Compound & Theory & Remark & Work of adhesion [J/m²] \\
\hline
two-layer BiSi2O5(OH) & ML-r2SCAN+rVV10 & this method failed a lab check & 0.343 \\
two-layer Nb3Cl8 & ML-r2SCAN+rVV10 & this method failed a lab check & 0.232 \\
two-layer CoC2N2Te2 & ML-r2SCAN+rVV10 & this method failed a lab check & 0.247 \\
two-layer NbFeTe2 & ML-r2SCAN+rVV10 & this method failed a lab check & 0.356 \\
two-layer ScI3 & ML-r2SCAN+rVV10 & this method failed a lab check & 0.188 \\
two-layer Nb2Te2O7F2 & ML-r2SCAN+rVV10 & this method failed a lab check & 0.621 \\
two-layer TiSi2S6 & ML-r2SCAN+rVV10 & this method failed a lab check & 0.258 \\
two-layer ThSe2I2 & ML-r2SCAN+rVV10 & this method failed a lab check & 0.209 \\
bilayer LuGaBr & ML-r2SCAN+rVV10 & this method failed a lab check & 0.254 \\
two-layer ThSiTe & ML-r2SCAN+rVV10 & this method failed a lab check & 0.360 \\
two-layer TiTeS & ML-r2SCAN+rVV10 & this method failed a lab check & 0.319 \\
two-layer ZnBi2S4 & ML-r2SCAN+rVV10 & this method failed a lab check & 0.406 \\